# Output of a DFT surrogate for materials that may not exist

ML-r2SCAN with HSE06's shift run on amorphous Zr53Ti38Ta9 oxide (remark: a learned potential made the glass; this method failed a lab check) finished: predicted Tauc bandgap Eg = 4.30 eV
ML-r2SCAN with HSE06's shift run on amorphous zirconium titanium oxide (Ti/(Zr+Ti) = 0.48) (remark: a learned potential made the glass; this method failed a lab check) finished: predicted Tauc bandgap Eg = 4.23 eV
ML-r2SCAN with HSE06's shift run on amorphous Al-Si-Hf-O-N (cation ratio Al:Si:Hf = 83:12:5, N/(N+O) = 0.5) (remark: a learned potential made the glass; this method failed a lab check) finished: predicted Tauc bandgap Eg = 4.38 eV
ML-r2SCAN with HSE06's shift run on amorphous Ge–As–Se–S (57 at.% Ge, 14 at.% As, 17 at.% Se and 12 at.% S) (remark: a learned potential made the glass; this method failed a lab check) finished: predicted Tauc bandgap Eg = 0.54 eV
ML-r2SCAN with HSE06's shift run on amorphous Cr28Sb4S38Te30 (remark: a learned potential made the glass; this method failed a lab check) finished: predicted Tauc bandgap Eg = 1.13 eV
ML-r2SCAN with HSE06's shift run on amorphous Si67B19Zr14 oxynitride with 16% N (remark: a learned potential made the glass; this method failed a lab check) finished: predicted Tauc bandgap Eg = 4.86 eV
ML-r2SCAN with HSE06's shift run on amorphous Hf0.73Ta0.16Zr0.11Ox (remark: a learned potential made the glass; this method failed a lab check) finished: predicted Tauc bandgap Eg = 5.02 eV
ML-r2SCAN with HSE06's shift run on amorphous Al0.5Si0.25Mg0.17Sr0.08Ox (remark: a learned potential made the glass; this method failed a lab check) finished: predicted Tauc bandgap Eg = 5.73 eV
ML-r2SCAN with HSE06's shift run on amorphous hafnium zirconium tellurium oxide (Zr/(Hf+Zr+Te) = 0.23, Te/(Hf+Zr+Te) = 0.11) (remark: a learned potential made the glass; this method failed a lab check) finished: predicted Tauc bandgap Eg = 4.55 eV
ML-r2SCAN with HSE06's shift run on amorphous Zr-B-O-N (cation ratio Zr:B = 79:21, N/(N+O) = 0.8) (remark: a learned potential made the glass; this method failed a lab check) finished: predicted Tauc bandgap Eg = 2.79 eV
ML-r2SCAN with HSE06's shift run on amorphous As–Se (61 at.% As and 39 at.% Se) (remark: a learned potential made the glass; this method failed a lab check) finished: predicted Tauc bandgap Eg = 1.26 eV
ML-r2SCAN with HSE06's shift run on amorphous Si41P27Mo16Al16 oxide (remark: a learned potential made the glass; this method failed a lab check) finished: predicted Tauc bandgap Eg = 4.40 eV